Estimated by a model fitted to DFT

According to estimated r2SCAN, C migration by the interstitial mechanism in SnO2 (P42/mnm) (rutile, charge 0) has a hopping barrier for long-range diffusion of 1.68 eV.

At the ML-predicted HSE06 level, the first-neighbour pair formed by the As_O substitutional defect and substitutional Ti on the Hf site in monoclinic HfO2 (remark: shallow levels aren't counted) shows a transition level above valence band (+5/+3) of 1.63 eV.

According to ML-estimated r2SCAN, migration of interstitial tungsten in SiC (P63mc) (4H, charge +3) has a migration barrier of 2.33 eV.

At the ML-predicted r2SCAN level, Al on In moving with a neighbouring V_In in the -3 charge state in InP (F-43m) (zinc-blende) shows a migration barrier of 2.13 eV.

At the estimated r2SCAN level, substitutional Cd on the Al sublattice diffusing with a Al vacancy in the -4 charge state in Al2O3 (C2/m) (θ-phase) shows a kinetic barrier to long-range diffusion of 2.51 eV.

According to ML-HSE06, one K atom in place of a host Mg atom and a vacancy left by a missing O atom side by side in MgO (Fm-3m) has a binding energy (positive if they attract) (Fermi level at the valence band's top) of 1.11 eV.

At the ML-HSE06 level, a complex of substitutional As on the Ge sublattice and a Mg_Ge substitution in rutile GeO2 shows a binding energy of the +1 complex of 0.44 eV.

At the surrogate HSE06 level, Bi on Ge's site next to interstitial K in germanium (remark: shallow levels aren't counted) shows a transition level above valence band (+2/0) of 0.62 eV.